Estimates, from a fitted model

For each compound: ML-estimated modulus of compression [GPa]; ML-estimated Debye θ [K]; ML-estimated atomic volume [Å³ per atom]; ML-estimated enthalpy of formation [eV/atom]; ML-estimated thermal conductivity λ [W/(m K)]
EuW5O8 is 206 365 12.08 -1.96 4.3
Ge4FeP4 is 92 466 17.46 -0.22 5.0
CsZrSN is 55 238 23.9 -1.58 2.1
WCu6Lu3Sm3O19 is 140 393 12.43 -2.46 2.4
LiBaRbBr4 is 16.9 154 33.9 -2.22 0.59
Ce0.9Nd0.1O1.925 is 196 448 13.52 -3.80 8
Hf3H is 114 252 17.38 -0.28 21
Fe2BaAs2O7 (space group No. 63) is 64 341 13.91 -1.89 2.1
BiFe2NdAs2 is 83 248 19.65 -0.57 2.0
NiNb2O3 is 196 459 11.22 -2.09 9
Ga2Nb2Dy2S2O9 is 135 410 13.61 -2.78 2.2
Ba0.42Ni4Sb2.76Si9.24 is 115 417 16.86 -0.26 20
Mg2Tb3O7 is 150 472 12.59 -3.55 2.8
dizirconium carbide is 138 397 16.96 -0.82 33
Sr2GeO2Cu2Se2 is 65 254 17.72 -1.60 1.8
Li2CdC2O6 is 66 434 10.35 -1.82 2.2
MgNiCa2Si2 is 61 398 20.9 -0.52 16
Eu0.765Ba0.135Fe6Ge6 is 130 402 14.62 -0.24 2.9
LuH1.94F0.06 is 87 373 10.69 -0.77 44
Au2C4HgN4 is 16.8 151 18.69 0.45 1.9
V0.06Ti0.94Mn2O4 (space group No. 227) is 138 499 11.63 -2.57 3.4
Nb2PN5 is 215 603 10.91 -0.80 10
TiMn3 is 121 439 12.98 -0.23 15
CaCu2S3 is 71 295 18.60 -0.91 7.5